At the ML-r²SCAN level, In2FeAg2RhO7 [P-3m1] (remark: without LO-TO splitting) shows a highest-frequency Γ mode without LO–TO splitting of 650 1/cm.